Estimates, from a fitted model

# ML-estimated static dielectric constant; ML-estimated Debye temperature θ_D [kelvin]; ML-estimated ΔH_f [eV/atom]
DyGaS3 | 13.1 282 -1.64
Sb5Br6Cl9 | 15.3 133 -0.84
orthorhombic AgTa0.74Nb0.26O3 [#57] | 317 351 -2.19
Li2NiP4O12 | 5.9 549 -2.41
Na6Eu6Co5Ge6O27 | 11.2 374 -2.34
Lu2NbIn4O10 | 24.1 372 -2.59
CaPr2O4 | 25.8 398 -3.56
Sr0.05Ba1.95YNbCe0.016O6.032 | 43.1 454 -3.43
Li2CaAs2O7 | 8.4 439 -2.20
SrTaO2P | 41.7 373 -2.52
SrZr(GeO3)3 | 9.9 430 -2.59
Sr4GdB3O10 | 10.7 408 -3.25
K2SrTa4O12 | 48.4 407 -3.05
Ca2ZrSnO6 | 20.4 558 -3.13
trigonal Ba2Sr3Nb4O15 [#164] | 53 404 -3.20
I2Ba2S4O15 | 8.5 234 -1.83
monoclinic La2ZnSnO6 [#14] | 21.8 412 -2.92
Cs5Sb3 | 11.6 107 -0.57
Ba2AlTaS6 | 24.1 264 -1.77
Zn0.06Ca0.94F2 | 7.4 495 -4.16
Sr4YB3O10 | 10.5 428 -3.26
dysprosium trihydride (DyH3) | 16.1 428 -0.63
GaO0.83Se0.17 | 9.2 348 -1.76
trigonal Ca5Ta3NbO15 [#164] | 33.6 456 -3.30